A fitted model's guesses:

Calculations on a CdSn2O5(0 0 1) slab (space group #15) with ML-r2SCAN+rVV10 yield an ionization energy of 6.74 eV.
Calculations on a MgSc2F8(1 0 -3) slab (space group #12) with ML-r2SCAN+rVV10 yield an ionization energy of 9.55 eV.
With ML-DFT (r2SCAN), we obtain for a NaYSe2(1 0 0) slab (space group #227) an ionization energy of 5.26 eV.
With ML-DFT (r2SCAN), we obtain for a La2V2Ti3O10(0 1 0) slab (space group #64) an ionization energy of 3.03 eV.